Neural-network predictions for possibly hypothetical materials (not first-principles results).

[ML-r2SCAN+rVV10] Au(001) on Mo-ended Mo2B(001) (CuAl2 structure) (remark: this method failed a lab check): work of interfacial separation per unit area = 3.9 J/m²
[ML-r2SCAN meta-GGA] amorphous Y44Fe39Hf17 oxide (remark: a learned potential made the glass): static dielectric constant ε0 = 18
[ML-r2SCAN+rVV10] bilayer In2Te5 (remark: this method failed a lab check): separation work = 0.28 J/m²
[ML-r2SCAN meta-GGA] K2Mg(B2O4)2 in Pnma, no. 62, at 300 K: κ_lat without phonon-isotope scattering = 1.3 W/(m·K)
[ML-r2SCAN+rVV10 with HSE06 band edges] tetragonal magnesium fluoride (100) on a cubic magnesium aluminate (100) substrate: VBM of MgF2 relative to MgAl2O4 = -2.3 eV
[ML-r2SCAN meta-GGA] TlFe24O6N21 in C2/m, no. 12: B0 = 143 GPa
[ML-r2SCAN+rVV10 with HSE06 band edges] monoclinic hafnium tritelluride (10-1)/K2NiF4-type Ba2ZrS4(001) (remark: this method failed a lab check): Schottky barrier to the conduction band = 0.1 eV
[ML-r2SCAN meta-GGA] intermetallic Mg4Ag2Zn in Cmmm, no. 65: heat of formation = -0.1 eV per atom